Q: What does ML-r²SCAN+rVV10 with HSE06 band edges give for tetragonal barium titanate (100)/molybdenum diselenide (0001), coincidence cell 2?
A: The band offset VBM(BaTiO3) − VBM(MoSe2) is -1.53 eV.

Q: What does ML-r²SCAN+rVV10 with HSE06 band edges give for tricalcium tungstate (010)/tungsten diselenide (0001), coincidence cell 2?
A: The band offset VBM(Ca3WO6) − VBM(WSe2) is -2.30 eV.